Compound  Theory  Remark  Schottky barrier height for electrons [eV]
tetragonal Pt2Si(101) on top of hexagonal BaNiO3(10-10)  ML-r2SCAN+rVV10 with HSE06 band edges  this method failed a lab check  0.97
Fm-3m Al(110) on P42/mnm SnO2(100)  ML-r2SCAN+rVV10 with HSE06 band edges  this method failed a lab check  -0.56
P4/mmm TaRu(110) on P63mc ZnO(10-10)  ML-r2SCAN+rVV10 with HSE06 band edges  this method failed a lab check  -0.13
AlP(110) covered by Ni$_{3}$Sn$_{4}$(001)  ML-r2SCAN+rVV10 with HSE06 band edges  this method failed a lab check  0.88
MgAl$_{2}$O$_{4}$(110) covered by PaIr$_{3}$(110)  ML-r2SCAN+rVV10 with HSE06 band edges  this method failed a lab check  3.45
Yb$_{2}$HgGeTe$_{4}$(001) (I-42m) covered by ThSe(100)  ML-r2SCAN+rVV10 with HSE06 band edges  this method failed a lab check  0.16
Ca$_{2}$Ta$_{2}$O$_{7}$(110) covered by Pt$_{2}$Te$_{3}$(0001)  ML-r2SCAN+rVV10 with HSE06 band edges  this method failed a lab check  2.34
Pm-3m TiRu(110) on Pbca ZnAs(001)  ML-r2SCAN+rVV10 with HSE06 band edges  this method failed a lab check  0.72
P6/mmm TaB2(0001) on R-3 NiTiO3(0001)  ML-r2SCAN+rVV10 with HSE06 band edges  this method failed a lab check  0.77
RbBr(100) covered by Cr$_{2}$AlC(0001)  ML-r2SCAN+rVV10 with HSE06 band edges  this method failed a lab check  0.96
Zn$_{2}$SiO$_{4}$(21-31) covered by YZn(110)  ML-r2SCAN+rVV10 with HSE06 band edges  this method failed a lab check  0.70
P42/mnm RuO2(110) on R-3m NaInSe2(10-14)  ML-r2SCAN+rVV10 with HSE06 band edges  this method failed a lab check  0.89
PbS(111) covered by Al(100), lattice match 4  ML-r2SCAN+rVV10 with HSE06 band edges  this method failed a lab check  0.34
triclinic HfZrO$_{4}$(001) [baddeleyite (001)] covered by HfRu(110)  ML-r2SCAN+rVV10 with HSE06 band edges  this method failed a lab check  1.11
CuGaO$_{2}$(11-20) covered by MoSi$_{2}$(101)  ML-r2SCAN+rVV10 with HSE06 band edges  this method failed a lab check  0.85
BaO$_{2}$(001) covered by LaSb(100)  ML-r2SCAN+rVV10 with HSE06 band edges  this method failed a lab check  1.44